Formula	Symmetry	Method	Luminous transmittance T_lum for a 10 nm thin film [%]
hexagonal Zr4GeP	P6/m	ML-r2SCAN meta-GGA	23.9
orthorhombic Pd6Y5Ba	Cmmm	ML-r2SCAN meta-GGA	42.0
cubic RhEuLaH6	F-43m	ML-r2SCAN meta-GGA	71.6
orthorhombic SnNi2Co15	Cmcm	ML-r2SCAN meta-GGA	20.7
trigonal Mg2Ca3As	P-3m1	ML-r2SCAN meta-GGA	35.3
YAg4Al	Cmmm	ML-r2SCAN meta-GGA	39.5
monoclinic Nb2TiC2	C2/m	ML-r2SCAN meta-GGA	24.3
TeIrGaAl	Cmc21	ML-r2SCAN meta-GGA	37.0
Bi3Sb2Se2	C2/m	ML-r2SCAN+rVV10	16.4
hexagonal Sn2GaCo3	P6/mmm	ML-r2SCAN meta-GGA	30.0
tetragonal zirconium diphosphide	I4/mcm	ML-r2SCAN meta-GGA	29.0
orthorhombic Au2GaMg3	Cmmm	ML-r2SCAN meta-GGA	24.8
triclinic MoTa4Hf2	P-1	ML-r2SCAN meta-GGA	23.8
cubic Pd5Pu	F-43m	ML-r2SCAN meta-GGA	22.3
tetragonal Nb2Ni4C	I4/mmm	ML-r2SCAN meta-GGA	17.8
orthorhombic RhCa2As	Amm2	ML-r2SCAN meta-GGA	30.2
tetragonal ZnPtYGe2	I-4m2	ML-r2SCAN meta-GGA	25.5
MgAlZn2GaSn	Pnma	ML-r2SCAN meta-GGA	9.0
monoclinic Cu4Ni2Ca3P6	C2/m	ML-r2SCAN meta-GGA	44.1
rhombohedral C3Zn2Ga2	R-3m	ML-r2SCAN meta-GGA	50.4
hexagonal Zn15Si	P-6m2	ML-r2SCAN meta-GGA	7.12
cubic Ir9In2Sc2Zr3	I-43m	ML-r2SCAN meta-GGA	17.8
triclinic Au5AgSe3	P-1	ML-r2SCAN+rVV10	31.4
monoclinic Bi2InCu2	C2/c	ML-r2SCAN meta-GGA	15.6
monoclinic ScBAsPt5	P2/c	ML-r2SCAN meta-GGA	20.2
tetragonal Ni2RhZn	P4/mmm	ML-r2SCAN meta-GGA	20.8
Na2YRu4P4	I4/mmm	ML-r2SCAN meta-GGA	33.7
hexagonal ordered MgIn0.5Ga0.5	P63/mmc	ML-r2SCAN meta-GGA	11.5
LaPtGeSi2	Immm	ML-r2SCAN meta-GGA	21.5
hexagonal Hg2Ti	P63/mmc	ML-r2SCAN meta-GGA	25.6
Mg3AuZn2	P4/mmm	ML-r2SCAN meta-GGA	23.0
tetragonal Pt6MnHg	P4/mmm	ML-r2SCAN meta-GGA	17.5